Machine-learning estimates, not calculations

1. monoclinic HfO2 [P21/c], Sr on the Hf sublattice directly beside an extra Na atom between lattice sites: ML-estimated HSE06 binding energy (positive if they attract) (Fermi level at the conduction band's bottom) 0.31 eV
2. theta-Al2O3, C_O substitution paired with Si substituting for O: estimated HSE06 energy lowering upon pairing, C_O(+2) + Si_O(+2) → C_O–Si_O(+4) 2.7 eV
3. wurtzite GaN, sulfur in place of one nitrogen atom next to a vacant nitrogen site: ML-predicted HSE06 (remark: shallow levels aren't counted) energy of the +2/+1 transition above the valence band top 2.43 eV